Estimated by a model fitted to DFT

* N-terminated TaN(10−12) (tungsten carbide type) with a Rh(001) overlayer: estimated r²SCAN+rVV10 (remark: this method has passed no lab check, and failed one on pairs that react) ideal work of separation (W_sep) 3 J m-2
* W(111) (Im-3m) deposited on cubic HfMo2(100): estimated r²SCAN+rVV10 separation work 5.9 J m-2